Properties predicted by machine learning for materials that may not exist (not calculations)

Task: estimate the ML-r²SCAN+rVV10 with HSE06 band edges result for fcc Co (110) on a PbS (110) substrate (remark: this method failed a lab check).
Answer: electron barrier -0.18 eV

Task: estimate the ML-r²SCAN+rVV10 with HSE06 band edges result for Au (111) on a LaCuO2 (11-20) substrate (remark: this method failed a lab check).
Answer: electron barrier 2.50 eV

Q: What does ML-r²SCAN+rVV10 with HSE06 band edges give for P63/mmc AuSn(10-11) on Pm-3m TlCl(110) (remark: this method failed a lab check)?
A: The electron barrier is 0.43 eV.

Task: estimate the ML-r²SCAN+rVV10 with HSE06 band edges result for ErMg (110) on a cubic ZnS (110) substrate (remark: this method failed a lab check; 4f levels left out).
Answer: electron barrier 0.85 eV